Properties predicted by machine learning (not calculations)

With ML-HSE06 hybrid DFT, we obtain for BaTiTeO6 (space group P-31c) an electronic permittivity of 3.47.